Neural-network predictions (not calculations).

Ca2TiWO6 (space group P-1), (01-1) surface, from the bulk band edges; ML-DFT-r2SCAN; VBM depth below vacuum 3.74 eV